Neural-network predictions (not calculations).

formula & symmetry & functional & result \\
\hline
cubic Ca5La16Al3Pt4 & Pm-3n & ML-r²SCAN & plasma frequency ωp 1.78 eV \\
V3FeBi2 & P-3m1 & ML-r²SCAN & plasma frequency ωp 2.01 eV \\
Ba6AuZn2 & C2/m & ML-r²SCAN & plasma frequency ωp 2.03 eV \\
orthorhombic SrAg5P3 & Cmcm & ML-r²SCAN & plasma frequency ωp 2.84 eV \\
tetragonal Ca2AgAu2 & P4/mbm & ML-r²SCAN & plasma frequency ωp 4.74 eV \\
La2Y8Cd2GaRh2 & Fm-3m & ML-r²SCAN & plasma frequency ωp 1.96 eV \\
HfZrNbTe2 & I4mm & ML-r2SCAN+rVV10 & plasma frequency ωp 3.56 eV \\
tetragonal LaSc2Al3 & P4/mmm & ML-r²SCAN & plasma frequency ωp 3.19 eV \\
Si7AgHg7GeSe8 & P-3 & ML-r2SCAN+rVV10 & plasma frequency ωp 2.10 eV \\
tetragonal Zr3Cu2Rh & P4mm & ML-r²SCAN & plasma frequency ωp 3.54 eV \\
Ta2Si & Cm & ML-r2SCAN, from the Fermi surface & directionally averaged Drude plasma energy 2.83 eV \\
trigonal Ta2In25RuSe31 & P-3m1 & ML-r2SCAN+rVV10 & plasma frequency ωp 0.71 eV \\